Task: estimate the ML-r2SCAN+rVV10 result for CaNd7Sc3Si8Te28 (R3) (remark: 4f moments left out).
Answer: magnetic moment per atom 0.000 Bohr magnetons per atom